{"compound": "hafnium cobalt germanide Hf6Co16Ge7", "space_group": "Fm-3m, #225", "method": "ML-r²SCAN", "remark": "without LO-TO splitting", "highest optical phonon frequency at Γ [cm^-1]": 336}
{"compound": "ordered Mo0.5W0.5O3", "space_group": "P2_1/c, #14", "method": "ML-r²SCAN", "remark": "without LO-TO splitting", "highest optical phonon frequency at Γ [cm^-1]": 1055}
{"compound": "La(ClO3)3", "space_group": "Cc, #9", "method": "ML-r²SCAN", "remark": "without LO-TO splitting", "highest optical phonon frequency at Γ [cm^-1]": 1120}
{"compound": "KBC9N3F5", "space_group": "P21/c", "method": "ML-r²SCAN", "remark": "without LO-TO splitting", "highest optical phonon frequency at Γ [cm^-1]": 2068}
{"compound": "Y4Cu6Sb2Te3S9", "space_group": "I-42m, #121", "method": "ML-r²SCAN", "remark": "without LO-TO splitting", "highest optical phonon frequency at Γ [cm^-1]": 336}
{"compound": "Mg6In12IrSe11S15", "space_group": "R32, #155", "method": "ML-r2SCAN+rVV10", "remark": "without LO-TO splitting", "highest optical phonon frequency at Γ [cm^-1]": 369}
{"compound": "magnesium molybdenum oxide Mg6MoO8", "space_group": "I4/mmm, #139", "method": "ML-r2SCAN+U", "remark": "without LO-TO splitting", "highest optical phonon frequency at Γ [cm^-1]": 660}
{"compound": "calcium tin sulfide CaSnS", "space_group": "P2_1/c, #14", "method": "ML-r²SCAN", "remark": "without LO-TO splitting", "highest optical phonon frequency at Γ [cm^-1]": 290}
{"compound": "manganese tungsten oxide Mn2W3O8", "space_group": "P6_3mc, #186", "method": "ML-r²SCAN", "remark": "without LO-TO splitting", "highest optical phonon frequency at Γ [cm^-1]": 817}
{"compound": "SrCa4Gd4Zn2Pd2O17", "space_group": "Pc, #7", "method": "ML-r²SCAN", "remark": "without LO-TO splitting", "highest optical phonon frequency at Γ [cm^-1]": 642}
{"compound": "Ni2CoPtO6", "space_group": "R3", "method": "ML-r2SCAN+U", "remark": "without LO-TO splitting", "highest optical phonon frequency at Γ [cm^-1]": 644}
{"compound": "zinc bismuth oxide ZnBi2O4", "space_group": "P4_2/mbc, #135", "method": "ML-r²SCAN", "remark": "without LO-TO splitting", "highest optical phonon frequency at Γ [cm^-1]": 667}